{"compound": "Be7ZnGe8Sb4P12", "space_group": "Cc", "method": "ML-r²SCAN+rVV10", "m_h* [m0]": 0.32}